Li4Mn3V(PO4)4 [Pm]; ML-HSE06; electronic permittivity 2.79
ZrMo2N4(001) [C2/c]; ML-RPBE; adsorption energy of N by RPBE 0.22 eV
Mg2Cu/GaP(001) stack; ML-r2SCAN; interface energy 0.31 J/m²
CdMnS2 [I-42d], carriers: both; ML-HSE06 with spin-orbit coupling where it matters; mean electron mass 0.28 electron masses
BSbO4 [Cmmm]; ML-r²SCAN, quasi-harmonic to first order; mean linear thermal expansion at 300 K by r2SCAN 4.7 10⁻⁶/K
Fm-3m PbS(100) on Fm-3m Tl2PtCl6(100); ML-r²SCAN+rVV10 (remark: this method failed a lab check); work of separation 0.26 J/m²
Pt2Si(100) on top of GaBO3(10-14); ML-r²SCAN+rVV10 with HSE06 band edges (remark: this method failed a lab check); electron barrier 2.22 eV
Ca3La2VFe4O15 [P1]; ML-r²SCAN+U; mean electron mass 1.41 electron masses
SrZrO3/KNbO3 heterostructure, strained to KNbO3 (001); an ML model of a dielectric-dependent hybrid + spin-orbit coupling (remark: this method failed a lab check); hole barrier from the first layer into the second -0.45 eV
Y2P3Ga(12-32) [R-3m]; ML-r2SCAN; work function 4.20 eV
1L-ZrS3 on a W(110) electrode; ML-r²SCAN+rVV10 with HSE06 band edges (remark: this method failed a lab check); electron barrier -0.04 eV
C2H10BNi [P21/m]; ML-r²SCAN+rVV10; hole mass 5.4 m_e
K2MgMoO2(AsO4)2 [P41212]; ML-r2SCAN; mean electron mass 10.2 electron masses
Be2BPSe2 [Cmc21], temperature: 300; ML-r2SCAN; mean lattice thermal conductivity with one isotope of each element at 300 K by the Boltzmann equation in r2SCAN 91 W/(m K)
ZrSiO4 [I41/a], Nb on Zr's site, in the growth that favours it most; ML-r²SCAN with HSE06 band edges (remark: further charges may be stable); formation energy with Fermi level in mid gap 0.65 eV
Mo(110) on La2O3(0001) (A-type sesquioxide structure); ML-r²SCAN+rVV10 with HSE06 band edges; electron barrier 1.34 eV
AlPSb (Sb content 56.25%)/In0.25Ga0.75As0.6875Sb0.3125 heterostructure, strained to InP (001); ML-HSE06 + spin-orbit coupling (remark: this method failed a lab check); hole barrier from the first layer into the second -0.42 eV
Y2PtCuAl4 [Amm2]; ML-r2SCAN; bulk modulus 101 GPa
Na3Rh3GeO8 [R-3m], Ge_i defect; ML-HSE06 (remark: further charges may be stable); transition level above valence band (+1/0) 1.99 eV
largely disordered AgOs/Al2O3, with 2 O/nm² at the interface; ML-r2SCAN (remark: a learned potential made the glass); unrelaxed work of separation 1.68 J/m²
Ba3Sr2Y4Bi6Se20 [Pmmn]; ML-r2SCAN; predicted band gap 1.18 eV
(TiO2)0.544(Ta2O5)0.183(SiO2)0.272 glass; an ML model of a learned potential; density 4.61 g/cm³
(Al2O3)0.76(La2O3)0.21(P2O5)0.03 glass; ML-r²SCAN+rVV10 (remark: a learned potential made the glass); formation energy -3.34 eV/atom
Ag3PSe4(010)/Na2Se(111) heterojunction; ML-r²SCAN+rVV10 with HSE06 band edges; valence offset (film less substrate) -0.22 eV